Surrogate-model predictions for known or invented materials

Within ML-r2SCAN, a neutral S-site vacancy in La2CrVS6 in P2_1/c (S-rich conditions) is found to have a formation enthalpy of 2.67 eV.

Within ML-r²SCAN+rVV10 with HSE06 band edges, Fm-3m CaSe(100) on I4/mmm Ca4Sb2O(001) is found to have a valence-band offset (CaSe minus Ca4Sb2O) of -1.42 eV.

Within ML-r2SCAN, LiDy6S8(10-1) in C2/m is found to have a surface energy per unit area of 0.65 J/m2.

Within an ML model of the study of adsorption in HSE06+D4 (starting from r²SCAN+rVV10's structures), GeO2(102) in P2_1/c is found to have a CO adsorption energy (HSE06+D4) of -0.72 eV.